# Output of a DFT surrogate for real and hypothetical materials

Formula, Theory, Remark, Interfacial work of separation [J m-2]
Al (100)/Sc2O3 (100) interface, ML-r²SCAN+rVV10, this method failed a lab check, 1.27
Fm-3m ScSb(100) on Fm-3m Yb(111), ML-r²SCAN+rVV10, this method failed a lab check, 1.58